ML-r2SCAN predicts that intermetallic Zn6PdIn5 in Cmmm, #65 has a resistivity times mean free path along worst axis of 11.3 ×10⁻¹⁶ Ω m².

ML-r²SCAN shifted to the HSE06 gap predicts that Pb6Sb10O21 in P-1, #2 has a direct absorption at 589 nm of 0.0 per μm.

ML-r²SCAN+rVV10 predicts that Pd9Ge16Te62S13 glass (at.%) (remark: a learned potential made the glass) has a mean coordination of 2.8.

ML-r2SCAN predicts that intermetallic Y5RuPd4 in P4/mmm, #123 has a permittivity at 633 nm (ε1) of -5.1.

ML-r2SCAN predicts that MgYPd2 in Pm has a cohesive energy of 4.30 eV/atom.

ML-r²SCAN+U shifted to the HSE06 gap gives Al3GaNi2Sn2O12 in R-3, #148 an onset of direct absorption at 1 per μm of 4.87 eV.

ML-r²SCAN+rVV10 gives Te4H12F6O3 in P-1, #2 an elastic constant (C11) of 29 GPa.

ML-r2SCAN predicts that In5CoBi3Se2S11 in P4/mbm, #127 (at T = 300 K) has a frequency below which heat is carried (90%) of 119 cm-1.

ML-r2SCAN predicts that intermetallic BaEuCaAg in Immm, #71 has an interband ε2 (5 eV) of 2.78.

ML-r²SCAN+rVV10 shifted to the HSE06 gap predicts that Te7H8O2S in P63/mmc, #194 has a predicted onset above band gap of 0.328 eV.

ML-r²SCAN+rVV10 predicts that Li9ZnH15C9O in P-1, #2 has an elastic constant (C11) of 57 GPa.

ML-r2SCAN predicts that CaB2ZrO6 in R-3 has an isochoric specific heat at 298 K of 0.637 J/(g K).

ML-r²SCAN+SOC gives KAgSnF6 (potassium silver tin fluoride) in Pnma, #62 a valence spin splitting of 0.00 meV.

ML-r²SCAN+rVV10 predicts that intermetallic ZnAg2 in P-1, #2 has a bulk over shear modulus of 3.71.

ML-r2SCAN gives BaAuF5 (barium gold fluoride) in C2/c, #15 an electron density of states mass of 12.4 m_e.

ML-r²SCAN+rVV10 gives Ca2GdF7 in P21/c a mean sound speed of 3.19 km/s.